Surrogate-model predictions

* Be(0001) grown on HfMo₂(111): ML-predicted r2SCAN+rVV10 work of interfacial separation 4.3 J/m2
* P63/mmc Mo2GaC(0001) on R-3 CaSnF6(11-20): ML-predicted r2SCAN+rVV10 (remark: this method failed a lab check: work of separation) work of interfacial separation 1.9 J/m2
* CrB(010) grown on CoSi(110): ML-predicted r2SCAN+rVV10 work of interfacial separation 3.9 J/m2
* Pm-3m ThRh3(110) on P4/mmm TaRu(111): ML-predicted r2SCAN+rVV10 work of interfacial separation 6 J/m2
* MoSi₂(110) grown on ZnSe(111)A: ML-predicted r2SCAN+rVV10 (remark: this method failed a lab check: work of separation) work of interfacial separation 1.1 J/m2
* Pd₄S(100) grown on ferroelectric orthorhombic HfO₂(210): ML-predicted r2SCAN+rVV10 (remark: this method failed a lab check: work of separation) work of interfacial separation 1.6 J/m2
* PtSb(101̄1) grown on KTaO₃(110): ML-predicted r2SCAN+rVV10 (remark: this method failed a lab check: work of separation) work of interfacial separation 0.7 J/m2
* Al(110) grown on YPd₃(110): ML-predicted r2SCAN+rVV10 work of interfacial separation 4.3 J/m2
* PtCoO₂(0001) grown on Ti₂AlC(0001): ML-predicted r2SCAN+rVV10 work of interfacial separation 7.5 J/m2
* Fe₂O₃(0001) grown on hexagonal CdS(0001)A: ML-predicted r2SCAN+rVV10 work of interfacial separation 1.1 J/m2
* P213 CoSi(110) on P4/mbm Ta3B2(100): ML-predicted r2SCAN+rVV10 work of interfacial separation 5.2 J/m2
* YAg(111) grown on cubic GeTe(111): ML-predicted r2SCAN+rVV10 (remark: this method failed a lab check: work of separation) work of interfacial separation 2.4 J/m2